# Output of a DFT surrogate for possibly hypothetical materials

When ZrNb3Ru4 (Pmmm, No. 47) is calculated with ML-r2SCAN meta-GGA, the plasma frequency is 4.70 eV.
When CoNi2Ge4Pd2S9 (Amm2, No. 38) is calculated with ML-r2SCAN meta-GGA, the plasma frequency is 1.57 eV.
When Ni5Ga2Sb (I4/mmm, No. 139) is calculated with ML-r2SCAN meta-GGA, the plasma frequency is 4.45 eV.
When KNi2N2 (I4/mcm) is calculated with ML-r2SCAN+rVV10, from the Fermi surface, the mean plasma frequency is 2.61 eV.
When CaYPd4Sn2 (Pm, No. 6) is calculated with ML-r2SCAN meta-GGA, the plasma frequency is 4.38 eV.
When Sr2ZnAu (Fm-3m) is calculated with ML-r2SCAN meta-GGA, the plasma frequency is 5.30 eV.
We ran ML-r2SCAN meta-GGA on Tb2Ni5C3 (P4/mbm, No. 127) and found that its plasma frequency is 1.90 eV.
We ran ML-r2SCAN+rVV10 on MnGaCr4S8 (F-43m, No. 216) and found that its plasma frequency is 1.89 eV.
When ZrMn2Ge2 (I4/mmm, No. 139) is calculated with ML-r2SCAN meta-GGA, the plasma frequency is 3.35 eV.
When Ta8Ru (I4/mmm, No. 139) is calculated with ML-r2SCAN+rVV10, the plasma frequency is 5.82 eV.
When LaMgIrGa2 (P3m1, No. 156) is calculated with ML-r2SCAN meta-GGA, the plasma frequency is 4.28 eV.
When LaNi2B2 (I4/mmm, No. 139) is calculated with ML-r2SCAN, from the Fermi surface, the mean plasma frequency is 4.62 eV.